Compound	Space group	Theory	Remark	ω_max(Γ) [cm-1]
MgZn4HgS6 (magnesium zinc mercury sulfide)	Imma	ML-r²SCAN+rVV10	without LO-TO splitting	369
BiAl3O6 (bismuth aluminum oxide)	Pca21	ML-DFT (r2SCAN)	without LO-TO splitting	912
BiCo2F9 (bismuth cobalt fluoride)	C2	ML-r²SCAN+U	without LO-TO splitting	603
CsSnF3	R3c	ML-DFT (r2SCAN)	without LO-TO splitting	468
CeSbO4F	Pnma	ML-DFT (r2SCAN)	without LO-TO splitting	799
IrTiO4 (iridium titanium oxide)	Pmc21	ML-r²SCAN+U	without LO-TO splitting	772
TlYO3	P63cm	ML-DFT (r2SCAN)	without LO-TO splitting	600
BaPbHf2Te2Pt4	Pmn21	ML-HSEsol	without LO-TO splitting	206
Hg3Zn6Te9S2	Pmna	ML-r²SCAN+rVV10	without LO-TO splitting	309
Rb3RuF6 (rubidium ruthenium fluoride)	P-1	ML-DFT (r2SCAN)	without LO-TO splitting	538
RbMg6BF16	P21/m	ML-DFT (r2SCAN)	without LO-TO splitting	965
FeAsS (iron arsenic sulfide)	P21/c	ML-DFT (r2SCAN)	without LO-TO splitting	448